Estimated by a model fitted to DFT

compound & system & theory & remark & -1/-2 thermodynamic level (from VBM) [eV] \\
\hline
θ-Al2O3 & 1NN complex of the In-on-Al substitution with Fe at a site normally held by Al & ML-estimated HSE06 & shallow levels aren't counted & 6.45 \\